Estimated by a model fitted to DFT

The Re-Ca pair (ReMg–CaMg) in periclase (MgO) was studied in ML-estimated HSE, where its complex binding energy (Ca_{Mg}× + Re_{Mg}•• ⇌ (Ca_{Mg}–Re_{Mg})••, positive means attraction) equals 0.07 eV.